| Crystal | Space group | Case | Functional | Result |
|---|---|---|---|---|
| yttrium indium selenide (Y3InSe6) | Pnnm, orthorhombic | at 300 kelvin | ML-r2SCAN meta-GGA | κ_lat without phonon-isotope scattering 1.05 W/m·K |
| ZnMgTe2 | P-4m2 | at 300 K | ML-r2SCAN+rVV10 | κ_lat without phonon-isotope scattering 12.5 W/m·K |
| Mg3CdIn2Sb2O12 | P212121 | at 300 K | ML-r2SCAN meta-GGA | κ_lat without phonon-isotope scattering 3.3 W/m·K |
| cesium magnesium antimonide (CsMgSb) | Pa-3, cubic | - | ML-r2SCAN meta-GGA | lattice contribution to the thermal conductivity at 300 K (directional average, single isotope per element, r2SCAN + BTE) 1.39 W/m·K |
| Ag2Pu2MgZr3O12 | P1, triclinic | - | ML-r2SCAN meta-GGA | lattice contribution to the thermal conductivity at 300 K (directional average, single isotope per element, r2SCAN + BTE) 1.80 W/m·K |
| LiBaPS4 | I41/acd | at 300 K | ML-r2SCAN meta-GGA | κ_lat without phonon-isotope scattering 1.29 W/m·K |
| GeBiNF10 | P2 | at 300 K | ML-r2SCAN meta-GGA | κ_lat without phonon-isotope scattering 0.65 W/m·K |
| KNd3Zn2Sn3Ru3O20 | I4/mmm, tetragonal | at 300 kelvin | ML-r2SCAN meta-GGA | κ_lat without phonon-isotope scattering 3.02 W/m·K |
| cesium silver indium sulfide (CsAgIn2S4) | P-3m1, trigonal | temperature: 300 | ML-r2SCAN meta-GGA | lattice contribution to the thermal conductivity at 300 K (directional average, single isotope per element, r2SCAN + BTE) 1.59 W/m·K |
| Ge4Se3S | P2, monoclinic | - | ML-r2SCAN+rVV10 | lattice contribution to the thermal conductivity at 300 K (directional average, single isotope per element, r2SCAN + BTE) 3.9 W/m·K |
| cesium rubidium sodium phosphide (CsRbNaP) | P-3m1, trigonal | at 300 kelvin | ML-r2SCAN meta-GGA | κ_lat without phonon-isotope scattering 0.76 W/m·K |
| Ba3(AsS4)2 | P-1, triclinic | at 300 kelvin | ML-r2SCAN meta-GGA | κ_lat without phonon-isotope scattering 0.66 W/m·K |